Estimated by a model fitted to DFT

4H-SiC, F-Ga pair ($\mathrm{F_{i}}$–$\mathrm{Ga_{C}}$)
functional: ML-predicted DFT-HSE06
E$_{bind}$ (energy cost of separating the pair) for $\mathrm{Ga_{C}}^{-}$ + $\mathrm{F_{i}}^{-}$ → ($\mathrm{Ga_{C}}$–$\mathrm{F_{i}}$)$^{2-}$: -0.1 eV

polar orthorhombic HfO$_{2}$, vacancy-mediated N diffusion on the O sublattice, q = +1
functional: surrogate DFT-r2SCAN
migration barrier: 1.25 eV

baddeleyite (ZrO$_{2}$), vacancy-vacancy pair (VO–VO)
functional: ML-predicted DFT-HSE06
remark: shallow levels aren't counted
(0/-) charge transition level above the VBM: 4.79 eV